- CsLi$_{2}$SmZnSe$_{4}$ [Pm]: ML-r2SCAN+rVV10 isotopically pure average lattice thermal conductivity at 300 K (r2SCAN, BTE) 1.56 W/(m K)
- Zn$_{2}$Cd$_{2}$SeS$_{3}$ [P2]: ML-r2SCAN+rVV10 isotopically pure average lattice thermal conductivity at 300 K (r2SCAN, BTE) 7.5 W/(m K)
- Cu3Mo2O9 [C2/m], at 300 K: ML-r2SCAN phonon thermal conductivity of the isotopically pure crystal 1.14 W/(m K)
- Ag2ZnSiTe2Se2 [Fmm2], at 300 K: ML-r2SCAN phonon thermal conductivity of the isotopically pure crystal 0.77 W/(m K)
- KSn$_{3}$Sb$_{3}$ [Pnma]: ML-r2SCAN+rVV10 isotopically pure average lattice thermal conductivity at 300 K (r2SCAN, BTE) 1.11 W/(m K)
- Ca$_{18}$Hf$_{3}$Al$_{10}$Sb$_{6}$Te$_{30}$ [Fm-3m], temperature: 300 K: ML-r2SCAN phonon thermal conductivity of the isotopically pure crystal 1.50 W/(m K)
- CaThV$_{2}$O$_{8}$ [I-4m2]: ML-r2SCAN isotopically pure average lattice thermal conductivity at 300 K (r2SCAN, BTE) 4.9 W/(m K)
- Y$_{3}$Ni$_{3}$Sb$_{4}$P [I-43d], temperature: 300 K: ML-r2SCAN phonon thermal conductivity of the isotopically pure crystal 1.87 W/(m K)
- SrCuScTe$_{2}$Se [Cmcm], temperature: 300 K: ML-r2SCAN+rVV10 phonon thermal conductivity of the isotopically pure crystal 2.25 W/(m K)
- CsMg2P3O10 [Pbcn], temperature: 300: ML-r2SCAN isotopically pure average lattice thermal conductivity at 300 K (r2SCAN, BTE) 1.53 W/(m K)
- Al5Te2Se3O20F5 [P-1], at 300 K: ML-r2SCAN+U phonon thermal conductivity of the isotopically pure crystal 3.9 W/(m K)
- Si$_{3}$N$_{4}$ [Fd-3m]: ML-r2SCAN isotopically pure average lattice thermal conductivity at 300 K (r2SCAN, BTE) 116 W/(m K)
- RbHoS2 [R-3m], at 300 K: ML-r2SCAN+rVV10 phonon thermal conductivity of the isotopically pure crystal 4.7 W/(m K)
- Cs$_{2}$Ac$_{2}$NpPo$_{2}$Se$_{4}$ [Pmn2$_{1}$]: ML-r2SCAN+rVV10 isotopically pure average lattice thermal conductivity at 300 K (r2SCAN, BTE) 0.92 W/(m K)
- SnGa$_{2}$SeS$_{3}$ [P1], temperature: 300 K: ML-r2SCAN phonon thermal conductivity of the isotopically pure crystal 2.00 W/(m K)
- ScNbO$_{4}$ [C2/c]: ML-r2SCAN isotopically pure average lattice thermal conductivity at 300 K (r2SCAN, BTE) 4.4 W/(m K)